Machine-learning estimates, not calculations

polar orthorhombic HfO2, diffusion of interstitial Ru, 4+ charge state
functional: ML-r2SCAN meta-GGA
migration barrier: 2.99 eV